ML estimates for real and hypothetical materials (not first-principles results)

ML-r²SCAN gives Th6Sc3As2P4N3O3 [P-1] an average volume per atom of 19.8 Å³/atom.